Estimates for ideal, clean interfaces

Calculations on the P6_3/mmc Tc(10-10)/Pm-3m RuAl(100) interface with ML-r2SCAN+rVV10 yield a W_sep of 5.34 J/m2. With ML-r2SCAN+rVV10, we obtain for the P-3m1 ZrS2(0001)/Fm-3m K2Te(111) interface a W_sep of 0.26 J/m2. Calculations on the I4/m Ti4O5(100)/Im-3m Ta(100) interface with ML-r2SCAN+rVV10 yield a W_sep of 3.06 J/m2. Calculations on the Fd-3m LaRu2(100)/P6_3/mmc Ho(10-10) interface with ML-r2SCAN+rVV10 yield a W_sep of 3.53 J/m2. Calculations on Mg(0001) on top of Al-ended Ta2AlC(0001) with ML-r2SCAN+rVV10 (remark: this method has passed no lab check, and failed one on pairs that react) yield a W_sep of 1.81 J/m2. Calculations on the Fm-3m NiSi2(110)/Im-3m K(100) interface with ML-r2SCAN+rVV10 yield a W_sep of 1.12 J/m2. With ML-r2SCAN+rVV10, we obtain for the Fm-3m NiSi2(110)/F-43m CdTe(110) interface (remark: this method failed a lab check: work of separation) a W_sep of 0.58 J/m2. Calculations on the Pnma SnSe(100)/R-3m RbSmS2(0001) interface with ML-r2SCAN+rVV10 yield a W_sep of 0.22 J/m2. With ML-r2SCAN+rVV10, we obtain for the P6_3/mmc YCuO2(10-10)/Pnnm FeSe2(010) interface a W_sep of 0.58 J/m2. Calculations on the Fm-3m LaH2(110)/Cmcm BaPdS2(010) interface with ML-r2SCAN+rVV10 (remark: this method failed a lab check: work of separation) yield a W_sep of 1.42 J/m2. With ML-r2SCAN+rVV10, we obtain for Cu(001) on top of MgSiN2(100) (remark: this method failed its lab check) a W_sep of 1.92 J/m2. With ML-r2SCAN+rVV10, we obtain for the I-42m V3S(110)/P2_13 RhSi(100) interface a W_sep of 2.91 J/m2. Calculations on Pm-3m SmRh(100) on P4/nmm TaMoN(001) with ML-r2SCAN+rVV10 yield a W_sep of 2.76 J/m2. With ML-r2SCAN+rVV10, we obtain for I4/mmm NbPd3(101) on P4/mbm Nb3B2(100) a W_sep of 5.29 J/m2. With ML-r2SCAN+rVV10, we obtain for Cu(111) on top of YSi(111) (remark: this method has passed no lab check, and failed one on pairs that react) a W_sep of 2.42 J/m2. With ML-r2SCAN+rVV10, we obtain for C2/m NbSb2(001) on Ama2 Sr2SnS4(100) (remark: this method failed a lab check: work of separation) a W_sep of 1.58 J/m2. Calculations on the P4/mmm MnIr(101)/Pm-3m PbTiO3(100) interface with ML-r2SCAN+rVV10 (remark: this method failed a lab check: work of separation) yield a W_sep of 1.92 J/m2. With ML-r2SCAN+rVV10, we obtain for the Fm-3m BaF2(110)/Pa-3 SrN2O6(110) interface a W_sep of 0.51 J/m2. Calculations on the Pm-3m TiRu(111)/Pm-3m LaB6(111) interface with ML-r2SCAN+rVV10 yield a W_sep of 3.01 J/m2. With ML-r2SCAN+rVV10, we obtain for the P4/mmm FePt(101)/P6_3mc InN(0001)A interface (remark: this method failed a lab check: work of separation) a W_sep of 2.62 J/m2. With ML-r2SCAN+rVV10, we obtain for the F-43m BeTe(100)/Fm-3m NiO(100) interface a W_sep of 1.38 J/m2. Calculations on the Pm-3m MgAu(110)/P6_222 NbGe2(10-10) interface with ML-r2SCAN+rVV10 yield a W_sep of 1.88 J/m2. Calculations on Ba(110) on YAlO3(100) (orthorhombic perovskite structure) with ML-r2SCAN+rVV10 (remark: this method failed a lab check: a work of adhesion's change between two substrates) yield a W_sep of 0.94 J/m2. Calculations on P4/mmm CoPt(001) on P63/mmc Ru2B3(10-11) with ML-r2SCAN+rVV10 yield a W_sep of 4.78 J/m2.